Compound  Symmetry  System  Method  Remark  Result
CdSc2Se4  Fd-3m  -  ML-r2SCAN+rVV10 and r2SCAN  -  hole–LO-phonon Fröhlich coupling α_h 1.14
CaAuGa3  I4mm  -  ML-r2SCAN  -  imaginary part of the interband dielectric function at 1.25 eV 22.5
stibivanite-2O (VSb2O5)  -  (010) facet  ML-r2SCAN+U  -  estimated surface electronic gap 2.31 eV
Ta6NbIn2TeO23  No. 5  -  ML-r2SCAN  -  phonon contribution to the Helmholtz free energy (T = 200 K) 55.8 meV/atom
Mn15O20Cl6  Fm-3m  -  ML-r2SCAN+U  -  high-frequency edge of the phonon DOS 708 1/cm
LaPd2AsSb  No. 129  -  ML-r2SCAN  -  cohesive energy per atom with spin-orbit coupling (SOC) 4.50 eV atom⁻¹
Ca-Sn-Al compound Ca4Sn3Al  No. 25  -  ML-r2SCAN  -  minimum plasma energy ħω_p 0.87 eV
K2NaBP2  No. 12  -  ML-r2SCAN+rVV10 and r2SCAN  -  conduction-band Fröhlich electron–phonon coupling constant 3.22
BaIn2Sn9  R-3m  -  ML-r2SCAN  -  unscreened Drude plasma frequency ħω_p 4.78 eV
Ca2La4C5O18  No. 166  -  ML-r2SCAN  -  cohesive energy 6.50 eV atom⁻¹
Ni15FeGe8O32  No. 12  -  ML-r2SCAN+U  -  largest local moment 3.31 μ_B
YCuO2(11-20) contacted by dinickel boride (101), lattice match 2  -  -  ML-r2SCAN+rVV10 with HSE06 band edges  this method failed a lab check  Φ_Bp 1.70 eV